Machine-learning estimates, not calculations

According to estimated HSE06, the N_i–C_N complex in wurtzite GaN [P63mc] has a binding energy (positive if they attract) (C_N(+1) + N_i(+3) → C_N–N_i(+4)) of 3.56 eV.
At the estimated HSE06 level, the Na_i–F_i complex in quartz (SiO2) [P3221] shows a binding energy (positive if they attract) (between neutral defects) of 6.76 eV.